At the ML-r²SCAN+rVV10 level, AgSn2TeS3 (R-3m) shows a bulk modulus −V(∂P/∂V) of 45 GPa.
According to ML-r²SCAN, AuGaWMg (F-43m, No. 216) has a bulk modulus −V(∂P/∂V) of 141 GPa.
According to ML-r²SCAN, Ag6In2Tb3BO12 (Cc, No. 9) has a bulk modulus −V(∂P/∂V) of 115 GPa.
At the ML-r²SCAN+rVV10 level, AlPSe4 (P222, No. 16) shows a bulk modulus −V(∂P/∂V) of 12 GPa.
At the ML-r²SCAN level, Ga2Zn2Rh2Ba (R-3m, No. 166) shows a bulk modulus −V(∂P/∂V) of 72 GPa.
At the ML-r²SCAN level, Ti2VIn2SiAu6 (Cmmm, No. 65) shows a bulk modulus −V(∂P/∂V) of 122 GPa.
According to ML-r²SCAN, NbFeNd (P4/nmm, No. 129) has a bulk modulus −V(∂P/∂V) of 74 GPa.
At the ML-r²SCAN level, Au6PtOs3Th7Ba12 (Im-3, No. 204) shows a bulk modulus −V(∂P/∂V) of 33 GPa.
According to ML-r²SCAN, Hf4Si2O (C2/m, No. 12) has a bulk modulus −V(∂P/∂V) of 166 GPa.
According to ML-r²SCAN, Y4GeSiC (P-6m2) has a bulk modulus −V(∂P/∂V) of 78 GPa.
According to ML-r²SCAN, Ni4GeSi (I4/mmm) has a bulk modulus −V(∂P/∂V) of 203 GPa.
According to ML-r²SCAN, SnMg (P-1, No. 2) has a bulk modulus −V(∂P/∂V) of 46 GPa.